Surrogate-model predictions

ZrGe (110) (Pnma)/ThRh3 (100) (Pm-3m) interface
functional: ML-estimated r2SCAN+rVV10
ideal work of separation (W_sep): 4.2 J m-2

P21/m HfSe3(001) on Fm-3m K2S(110)
functional: ML-estimated r2SCAN+rVV10
ideal work of separation (W_sep): 0.4 J m-2

Ti3SiC2 (0001) (P6_3/mmc)/RbHoSe2 (0001) (R-3m) interface
functional: ML-estimated r2SCAN+rVV10
remark: this method failed a lab check: work of separation
ideal work of separation (W_sep): 0.5 J m-2

HfC (001) with a Hf (0001) overlayer
functional: ML-estimated r2SCAN+rVV10
remark: this method has passed no lab check, and failed one on pairs that react
separation work: 3.1 J m-2

TiGa3 (112) (I4/mmm)/GaP (110) (F-43m) interface
functional: ML-estimated r2SCAN+rVV10
remark: this method failed a lab check: work of separation
ideal work of separation (W_sep): 1.5 J m-2

I4/mmm Pa(110) on Pm-3m CoGa(110)
functional: ML-estimated r2SCAN+rVV10
ideal work of separation (W_sep): 4 J m-2

ZrSi2 (010) (Cmcm)/ZnSe (100) (F-43m) interface
functional: ML-estimated r2SCAN+rVV10
remark: this method failed a lab check: work of separation
ideal work of separation (W_sep): 1.8 J m-2

LaZn (100) (Pm-3m)/Y3Ge5 (011) (Fdd2) interface
functional: ML-estimated r2SCAN+rVV10
ideal work of separation (W_sep): 2.3 J m-2

P6/mmm ScB2(11-20) on I4/mcm Hf2Ge(101)
functional: ML-estimated r2SCAN+rVV10
ideal work of separation (W_sep): 3.2 J m-2

Si2N2O (010) with a Ca (001) overlayer
functional: ML-estimated r2SCAN+rVV10
remark: this method failed its lab check
separation work: 2.4 J m-2

P6/mmm BaAg5(0001) on Pm-3m LaPb3(100)
functional: ML-estimated r2SCAN+rVV10
ideal work of separation (W_sep): 1.4 J m-2

AlPO4 (0001) (P3_121)/CaSnO3 (0001) (R-3) interface
functional: ML-estimated r2SCAN+rVV10
ideal work of separation (W_sep): 1.9 J m-2

Ir4Si5 (10-1) (P2_1/m)/Li3P (0001) (P6_3/mmc) interface
functional: ML-estimated r2SCAN+rVV10
remark: this method failed a lab check: work of separation
ideal work of separation (W_sep): 1.4 J m-2

Pm-3n Nb3Au(100) on I41/amd TiO2(112)
functional: ML-estimated r2SCAN+rVV10
remark: this method failed a lab check: work of separation
ideal work of separation (W_sep): 2.8 J m-2

Be (10-11) (P6_3/mmc)/NbB (001) (Cmcm) interface
functional: ML-estimated r2SCAN+rVV10
ideal work of separation (W_sep): 3.8 J m-2

F-43m CdS(100) on R-3m RbTmO2(0001)
functional: ML-estimated r2SCAN+rVV10
ideal work of separation (W_sep): 0.4 J m-2